Learned estimates of DFT results

monoclinic CdZnSe₂ (space group Cm), Se-on-Cd antisite defect, in the growth regime where the defect forms most readily
functional: ML-r²SCAN+rVV10 with HSE06 band edges
remark: further charges may be stable
E_form (E_F at midgap): 1.55 eV

rhombohedral GaAl₃O₆ (space group R3), Fe interstitial
functional: an ML model of the study of a defect (r²SCAN, against HSE06's band edges)
remark: further charges may be stable
energy of formation of the defect with the Fermi energy at the gap centre, in the growth limit that favours it: 4.19 eV

rhombohedral Sc₃GaO₆ (space group R3̄), Al interstitial
functional: an ML model of the study of a defect (r²SCAN, against HSE06's band edges)
remark: further charges may be stable
energy of formation of the defect with the Fermi energy at the gap centre, in the growth limit that favours it: 2.65 eV

ZrMo2O8 (space group P213), interstitial H
functional: an ML model of the study of a defect (r²SCAN, against HSE06's band edges)
remark: further charges may be stable
energy of formation of the defect with the Fermi energy at the gap centre, in the growth limit that favours it: -0.33 eV

cubic CsK₂Sb, Sm-on-K substitution, in the growth regime where the defect forms most readily
functional: ML-r²SCAN+rVV10 with HSE06 band edges
remark: further charges may be stable
E_form (E_F at midgap): 0.77 eV

tetragonal Mg₂BeZnO₄ (space group I4̄2m), O monovacancy, in the growth regime where the defect forms most readily
functional: ML-r²SCAN+rVV10 with HSE06 band edges
remark: further charges may be stable
E_form (E_F at midgap): 1.91 eV

AgAuF5 (space group P-1), interstitial H
functional: an ML model of the study of a defect (r²SCAN, against HSE06's band edges)
remark: further charges may be stable
energy of formation of the defect with the Fermi energy at the gap centre, in the growth limit that favours it: 0.43 eV

orthorhombic Ti₃GeO₈ (space group C222), Au-on-Ge substitution, in the growth regime where the defect forms most readily
functional: ML-r²SCAN with HSE06 band edges
remark: further charges may be stable
E_form (E_F at midgap): 3.34 eV

trigonal Zn₃Te₂S (space group P3m1), S-on-Zn antisite defect, in the growth regime where the defect forms most readily
functional: ML-r²SCAN+rVV10 with HSE06 band edges
remark: further charges may be stable
E_form (E_F at midgap): 2.46 eV

monoclinic Ag₂HgSnTeS₃ (space group Cm), H interstitial
functional: an ML model of the study of a defect (r²SCAN+rVV10, against HSE06's band edges)
remark: further charges may be stable
energy of formation of the defect with the Fermi energy at the gap centre, in the growth limit that favours it: 0.86 eV

cubic La₂O₃ (space group Ia3̄), H interstitial, in the growth regime where the defect forms most readily
functional: ML-r²SCAN with HSE06 band edges
remark: further charges may be stable
E_form (E_F at midgap): 0.56 eV

Y2SiO5 (space group C2/c), Cu on Si's site
functional: an ML model of the study of a defect (r²SCAN, against HSE06's band edges, with one trapped carrier's self-interaction removed)
remark: further charges may be stable
energy of formation of the defect with the Fermi energy at the gap centre, in the growth limit that favours it: 1.58 eV

monoclinic Sr₃Si₂As₄ (space group C2/c), Se-on-As substitution, in the growth regime where the defect forms most readily
functional: ML-r²SCAN+rVV10 with HSE06 band edges
remark: further charges may be stable
E_form (E_F at midgap): 0.63 eV

trigonal RaCa₂As₂ (space group P3̄m1), As monovacancy, in the growth regime where the defect forms most readily
functional: ML-r²SCAN with HSE06 band edges
remark: further charges may be stable
E_form (E_F at midgap): 0.68 eV

BiAcO3 (space group R-3c), O vacancy, in the growth that favours it most
functional: ML-r²SCAN with HSE06 band edges
remark: further charges may be stable
E_form (E_F at midgap): 1.18 eV

trigonal CuScO₂ (space group P3m1), native Cu interstitial, in the growth regime where the defect forms most readily
functional: ML-r²SCAN with HSE06 band edges
remark: further charges may be stable
E_form (E_F at midgap): 2.28 eV

trigonal Rb₆OTe₂ (space group P3̄m1), F interstitial
functional: an ML model of the study of a defect (r²SCAN, against HSE06's band edges)
remark: further charges may be stable
energy of formation of the defect with the Fermi energy at the gap centre, in the growth limit that favours it: 0.50 eV

Rb2ZnSn (space group Cmcm), Rb vacancy, in the growth that favours it most
functional: ML-r²SCAN with HSE06 band edges
remark: further charges may be stable
E_form (E_F at midgap): 0.69 eV

monoclinic Ga₂Ti₂SiO₉ (space group C2/m), Ti monovacancy, in the growth regime where the defect forms most readily
functional: ML-r²SCAN with HSE06 band edges
remark: further charges may be stable
E_form (E_F at midgap): 5.69 eV

monoclinic W₂SeS₃ (space group Pm), Se-on-W antisite defect, in the growth regime where the defect forms most readily
functional: ML-r²SCAN+rVV10 with HSE06 band edges
remark: further charges may be stable
E_form (E_F at midgap): 3.95 eV

monoclinic CaSiO₃ (space group C2/c), P-on-O substitution, in the growth regime where the defect forms most readily
functional: ML-r²SCAN with HSE06 band edges
remark: further charges may be stable
E_form (E_F at midgap): 3.14 eV

cubic Ga₇ScP₈ (space group F4̄3m), B-on-Ga substitution
functional: an ML model of the study of a defect (r²SCAN, against HSE06's band edges)
remark: further charges may be stable
energy of formation of the defect with the Fermi energy at the gap centre, in the growth limit that favours it: 1.08 eV

monoclinic Ca₃Sb₂P₄ (space group P2₁/c), Sb monovacancy, in the growth regime where the defect forms most readily
functional: ML-r²SCAN with HSE06 band edges
remark: further charges may be stable
E_form (E_F at midgap): 1.31 eV

rhombohedral Tl₂Ti(BO₃)₂ (space group R3̄m), native Tl interstitial, in the growth regime where the defect forms most readily
functional: ML-r²SCAN with HSE06 band edges
remark: further charges may be stable
E_form (E_F at midgap): 2.03 eV